Machine-learning estimates, not calculations

A complex of substitutional Ca on the Al sublattice and a N interstitial in theta-Al2O3 in C2/m was studied in ML-HSE06 (remark: shallow levels aren't counted), where its ε(0/-1) above the valence band maximum equals 3.03 eV.
Within estimated HSE06, the C_La-Cu_i complex in hexagonal La2O3 in P-3m1 is found to have a binding energy (positive if they attract) (C_La(+2) + Cu_i(+2) → C_La–Cu_i(+4)) of 0.76 eV.
Within surrogate HSE06, the N_C-F_i complex in 3C-SiC is found to have an energy gain upon N_C(+1) + F_i(-1) → N_C–F_i(0) of 0.84 eV.
The first-neighbour pair formed by a single Mn interstitial and an extra Cr atom between lattice sites in monoclinic HfO2 was studied in ML-estimated HSE06, where its binding energy of the neutral pair equals 0.68 eV.
Within ML-HSE06, the C-on-O substitution directly beside the In_Zr substitutional defect in monoclinic ZrO2 in P21/c is found to have a charge-neutral pair binding energy of 3.12 eV.
The Ge_Si-Mn_i pair in silicon was studied in ML-predicted HSE06, where its binding energy at E_F = the conduction band's bottom equals 0.02 eV.
A complex of Hf at a Si site and a P atom occupying a Si site in beta-Si3N4 in P63/m was studied in surrogate HSE06, where its binding energy for Hf_Si(0) + P_Si(+1) → Hf_Si–P_Si(+1) equals 0.27 eV.
Substitutional In on the Ga site immediately neighbouring a vacancy left by a missing Ga atom in wurtzite GaN was studied in surrogate HSE06, where its charge-neutral pair binding energy equals 0.11 eV.